These calculated values have been blurred a little, so none is exact.

In approximate r²SCAN, the migration barrier (in all three dimensions) associated with P migration by the vacancy mechanism in SiC (F-43m, 3C, on Si's site, paired with a vacancy of Si, charge 0, unpaired electrons: 1) is about 4.75 eV.
With the approximate r²SCAN functional, the segregation energy (from the interior of Ge) for the Ge/Si(001) heterojunction with Mg on an interfacial Ge or Si site (incorporated dose: 1.69x10^14 at/cm2) works out to about 0.13 eV.
Property: hole barrier; system: TiGa3 on GaN(10-10) (remark: this method failed its lab check); approximate r²SCAN with HSE06 band edges value: about 2.63 eV.
For the junction between AlGaP (Al fraction 0.3125) and AlAsP (P fraction 0.5625), coherently strained to (001)-oriented AlP, the electron barrier from the first layer into the second expected from approximate HSE06 with spin–orbit coupling is about -0.21 eV.
Checked the approximate HSE binding energy (positive if they attract) (between neutral defects) for Sn on In's site next to Zn on Ga's site in CuAu-I ordered InGaAs2 (P-4m2, an ordered alloy) and got 1.06 eV.
With exchange and correlation described by approximate r²SCAN, the migration barrier (in all three dimensions) for Sb_i migration in rock-salt MgO (#225, charge state +5) (remark: 1 of the search's elastic bands or relaxations gave no result, which could hide a lower path; In r2SCAN another form that isn't compact lies up to 0.5 eV below the one that the barrier counts from) is 4.7 eV.
System: a vacancy of C next to interstitial H in C (Fd-3m); functional: approximate HSE; binding energy (positive if they attract) (between neutral defects): 5.97 eV.
The transition level above valence band (+1/0) obtained with approximate r²SCAN for a vacant Zn site complexed with a Cl substitutional on O in wurtzite ZnO (#186) is 0.4 eV.
Here the binding energy (positive if they attract) (between neutral defects) for C on O's site next to Sc on Zr's site in monoclinic ZrO2 (P21/c) is given by approximate HSE as about 2.9 eV.
Based on approximate r²SCAN, the energy relative to the main interface site (in place of Si, in the sixth atomic layer of Si) for lead substituted for germanium or silicon at the interface of Si0.5Ge0.5 grown on Si(001) (incorporated dose: 1.69x10^14 at/cm2) (remark: the alloy is an ordered stand-in) is estimated at about 0.02 eV.
For 1L-SnS/1L-MoSe2, the electron barrier from the lower sheet into the upper at the approximate r²SCAN+rVV10 with HSE06 band edges level of theory is about 0.88 eV.
The value we adopt for the approximate HSE transition level above valence band (0/-1) of Zn on Sn's site next to Zn on Sn's site in rutile SnO2 (P42/mnm) (remark: the host may rearrange around Zn_Sn–Zn_Sn(0); the host may rearrange around Zn_Sn–Zn_Sn(-1)) is 1.1 eV.
Note on H_i migration in hexagonal La2O3 (#164, charge state +1): migration barrier (within the (0 0 1) plane) with approximate r²SCAN is about 0.38 eV.
Going by approximate HSE, the binding energy (positive if they attract) (Al_In(0) + Si_In(+1) → Al_In–Si_In(+1)) for Al on In's site next to Si on In's site in bixbyite In2O3 (Ia-3) should be about 0.20 eV.
What does approximate r²SCAN+rVV10 give for the work of separation of Y2SiO5(10-1) covered by ErSb(100) (remark: this method failed a lab check: work of separation)? about 0.8 J/m².
In the case of the InGaO3(10-12)/InGaSb2(100) [zincblende (110)] heterointerface, the conduction offset (film less substrate) from approximate r²SCAN+rVV10 with HSE06 band edges is about -0.80 eV.
